Estimates for ideal, clean interfaces

Formula	Theory	Remark	Work of separation (WoS) [J m⁻²]
orthorhombic AuSn<sub>4</sub>(110)/trigonal BaMg<sub>2</sub>Sb<sub>2</sub>(10-11) junction	ML-predicted r2SCAN+rVV10	this method failed a lab check: work of separation	0.71
P6/mmm YCu5(10-10) on P42/mnm MnF2(101)	ML-predicted r2SCAN+rVV10	this method failed a lab check: work of separation	1.8
tetragonal Cu<sub>2</sub>CdSiTe<sub>4</sub>(001)/rhombohedral CuRhO<sub>2</sub>(01-12) junction	ML-predicted r2SCAN+rVV10	-	0.89
hexagonal Zn(0001)/cubic ZrB<sub>12</sub>(111) junction	ML-predicted r2SCAN+rVV10	-	2.43